Machine-learning estimates, not calculations

zinc-blende GaP (#216), nitrogen–fluorine complex (N_P–F_P) / ML-estimated HSE06 / binding energy for F_P⁺² + N_P⁰ -> (F_P-N_P)⁺² (isolated defects minus complex): 0.23 eV
beta-SiC, sulfur–germanium complex (S_Si–Ge_Si) / ML-predicted HSE06 / binding energy for neutral pair from neutral constituents (isolated defects minus complex): -0.04 eV
2H-MoS₂, hydrogen–magnesium complex (Hᵢ–Mg_Mo) / ML-HSE06 / binding energy for Mg_Mo⁻¹ + Hᵢ⁺¹ -> (Mg_Mo-Hᵢ)⁰ (isolated defects minus complex): 1.08 eV
cubic diamond (C), cadmium–arsenic complex (Cd_C–As_C) / surrogate HSE06 / binding energy for As_C⁺¹ + Cd_C⁻² -> (As_C-Cd_C)⁻¹ (isolated defects minus complex): 1.62 eV